Cr8 Ga3 N13 Nb9 [C2, #5] by ML-DFT (r2SCAN) => estimated band gap 0.00 eV
β-(AlₓIn₁₋ₓ)₂O₃ (x = 0.75)/β-Ga₂O₃ on a (2̄01) β-Al₀.₅In₀.₅GaO₃ substrate by an ML model of a dielectric-dependent hybrid + spin-orbit coupling (remark: this method failed a lab check) => hole barrier from the first layer into the second -0.17 eV
spinel Sc₂ZnSe₄, Sc and Zn on each other's sites, charge: 0 by ML-r2SCAN+rVV10 => energy to exchange two nearby atoms 1.31 eV
monolayer Bi₂Te₃/VTe₂ interface by ML-r2SCAN+rVV10 with HSE06 band edges (remark: this method failed a lab check) => electron barrier -0.18 eV
lithium tantalate [R3c, #161], C replacing O (C_O), growth conditions giving the lowest defect formation energy by ML-r2SCAN with HSE06 band edges (remark: further charges may be stable) => formation energy with Fermi level in mid gap 2.71 eV
BaZrO3/SrTi0.75Ge0.25O3 on YSc0.25In0.75O3(001) by an ML model of a dielectric-dependent hybrid + spin-orbit coupling (remark: this method failed a lab check) => hole barrier from the first layer into the second -0.64 eV
Tb(101̄0)/Cu₂HgSiS₄(010) junction, lattice match 2 by ML-r2SCAN+rVV10 (remark: this method failed a lab check) => work of separation 2.95 J/m²
Mo3V on amorphous SiO2 by ML-DFT (r2SCAN) (remark: a learned potential made the glass; this method failed a lab check) => effective work function 3.99 eV
Ag2CdSnSeS3 [P1] by ML-DFT (r2SCAN) (remark: without LO-TO splitting) => highest zone-center phonon frequency 334 cm⁻¹
InAs₁₋ₓSbₓ (x = 0.0625)/In₀.₈₁₂₅Al₀.₁₈₇₅As₀.₇₅Sb₀.₂₅ on a (001) GaSb substrate by ML-HSE06 + spin-orbit coupling (remark: this method failed a lab check) => hole barrier from the first layer into the second -0.07 eV
body-centered cubic palladium, dilute Ga solute by ML-DFT (r2SCAN) => heat of solution from its element -2.04 eV
Cu24Al5 [I-43m] by ML-DFT (r2SCAN) => formation energy -0.11 eV per atom
amorphous gallium-arsenic-sulfur (61 at.% Ga, 15 at.% As and 24 at.% S) by ML-r2SCAN+D3 (remark: a learned potential made the glass) => formation energy -0.44 eV/atom
As1 Au1 Sn3(201) surface [C2/m, #12] by ML-r2SCAN+rVV10 => surface energy 0.67 J/m²
Hf2RuAg2 [I4/mmm] by ML-DFT (r2SCAN) => estimated band gap 0.00 eV
F6 K1 Ni1(112̄0) surface [R3̄m, #166], from the bulk band edges by ML-DFT (r2SCAN) => ionization potential 9.39 eV
Au2 Cu2 Pb1 S9 Th1 [Cm, #8] by ML-DFT (r2SCAN) => hole mass 1.61 m_e
Ga3 La1 Sr1(130) surface [Cmcm, #63] by ML-r2SCAN+rVV10 => surface energy 1.01 J/m²
Cs1 Se3 Sn1 [P1̄, #2], interstitial H (Hᵢ) by ML-r2SCAN+rVV10 with HSE06 band edges (remark: further charges may be stable) => transition level above valence band (+1/0) 1.42 eV
ZnSnP₂(110)/PbTe(110) by ML-r2SCAN+rVV10 with HSE06 band edges => valence offset (film less substrate) -0.15 eV
C2 Ru1 Sm1 [Cmcm, #63] by ML-DFT (r2SCAN) => formation energy -0.30 eV per atom
Sc2Sn2S5 [P-3m1], (0001) surface, from the bulk band edges by ML-hybrid DFT (HSE06) => ionization potential 5.82 eV
Ba1 La2 O5 Zn1 [I4/mcm, #140], P replacing O (P_O) by ML-r2SCAN with HSE06 band edges (remark: further charges may be stable) => transition level above valence band (+1/0) 1.90 eV
Cs1 F9 In3 Nb1 O3 [C2, #5] by ML-DFT (r2SCAN) => mean electron effective mass 0.70 electron masses